Values estimated by a neural network for known or invented materials.

With ML-HSE06+SOC, we obtain for a CdSSe (Se content 43.75%)/MgS heterostructure grown on GaAs(110) (remark: this method failed a lab check) a band offset VBM(first layer) − VBM(second layer) of 1.47 eV. Calculations on a La0.5Y0.5Ga0.5Lu0.5O3/BaTiO3 heterostructure grown on KTaO3(001) with an ML model of a dielectric-dependent hybrid+SOC (remark: this method failed a lab check) yield a band offset CBM(second layer) − CBM(first layer) of -3.33 eV. With ML-HSE06+SOC, we obtain for an In0.4375Al0.5625As0.25Sb0.75/InGaSb (In content 37.5%) heterostructure grown on In0.5Al0.5As(001) (remark: this method failed a lab check) a band offset VBM(first layer) − VBM(second layer) of -0.45 eV. Calculations on a (1 1 1)-oriented surface of Li2SrSiO4 [#40] with ML-DFT-r2SCAN yield a surface energy per unit area of 0.97 J m⁻². Calculations on ThTa5AlGe2 [#63] with ML-DFT-r2SCAN yield an average linear thermal expansivity at room temperature of 6.9 ppm/°C. Calculations on a K2O (111) [Fm-3m]/GeS (100) [Pnma] heterostructure with ML-r²SCAN+rVV10 with HSE06 band edges yield a band offset VBM(film) − VBM(substrate) of 0.77 eV. With ML-DFT-r2SCAN, we obtain for a (1 0 1)-oriented surface of Tb4MgZnNi2Ru2 [#15] a work function Φ of 3.32 eV. With ML-DFT-r2SCAN, we obtain for Pt9MgGa2 [#123] a Drude plasma frequency of 4.64 eV. With ML-r²SCAN+rVV10 with HSE06 band edges, we obtain for the TiN (100) [Fm-3m]/Ba3As14 (011) [P21/c] interface, coincidence cell 2 (remark: this method failed a lab check) a Schottky barrier Φn of 0.52 eV. With ML-DFT-r2SCAN, we obtain for TlAc3O6 [Cmc21] an average LTC at room temperature excluding isotope scattering, from r2SCAN Boltzmann transport calculations of 2.97 W/mK. Calculations on Sr2Zn2Ag2PtAu [R3m] with ML-DFT-r2SCAN yield a formation energy per atom of -0.48 eV atom⁻¹. Calculations on non-crystalline Zr0.66Si0.34O2 with ML-r²SCAN with HSE06's shift (remark: a learned potential made the glass; this method failed a lab check) yield a predicted optical band gap (Tauc) of 5.36 eV. With ML-DFT-r2SCAN, we obtain for a (1 1 0)-oriented surface of SrLaZnRuO6 [#216] an ionization potential of 5.45 eV. With ML-DFT-r2SCAN, we obtain for Zr7Np4TiS3O21 [P21] a predicted electronic band gap of 0.77 eV. With ML-RPBE, we obtain for the (001) surface of VNb2Cu [Cmmm] an E_ads(O) from RPBE of -1.68 eV. Calculations on monolayer α-In2Se3 (tetrahedral In down)/WSi2 (110) with ML-r²SCAN+rVV10 with HSE06 band edges (remark: this method failed a lab check) yield a Schottky barrier Φn of 0.15 eV. With ML-DFT-r2SCAN, we obtain for EuBi2O4Br [#123] (at 300 K) a κL (isotopically pure) of 7.4 W/mK. Calculations on LaZn10Co2SnPd2 [#25] with ML-DFT-r2SCAN yield a Drude plasma frequency of 2.96 eV. Calculations on the Pt (110) [Fm-3m]/KTbS2 (0001) [R-3m] interface, coincidence cell 3 with ML-r²SCAN+rVV10 with HSE06 band edges (remark: this method failed a lab check; 4f levels left out) yield a Schottky barrier Φn of 2.81 eV. Calculations on the amorphous ZrO2/crystalline Zr3Ni interface, interfacial oxygen 7 nm⁻² with ML-DFT-r2SCAN (remark: a learned potential made the glass; this method failed a lab check) yield a gate electrode EWF of 3.54 eV. With an ML model of a dielectric-dependent hybrid+SOC, we obtain for BiScO3/PbZr0.75Sn0.25O3 on LSAT(001) (remark: this method failed a lab check) a band offset CBM(second layer) − CBM(first layer) of -0.58 eV. Calculations on Cl on V's site in Na4Zn3V3O12Cl [P-43n] with ML-DFT-HSE06 (remark: further charges may be stable) yield a (0/−1) defect level above the top of the valence band of 3.18 eV. With ML-RPBE, we obtain for a (01-18)-oriented surface of CrWN2 [#160] an E_ads(N) from RPBE of -1.20 eV. With ML-DFT-HSE06, we obtain for Ac2Ga4Se5S6 [#46] a predicted electronic band gap of 2.41 eV.